According to ML-HSE06 + SOC, AlAs0.0625Sb0.9375/In0.875Al0.125As0.8125P0.1875 on InAs0.3125P0.6875(001) has an estimated energy gap of AlAs0.0625Sb0.9375 of 1.2 eV.
At the ML-r2SCAN+U and HSE06 level, triclinic CdScO3 in P1 shows a centre of the most intense infrared absorption band of 363 cm-1.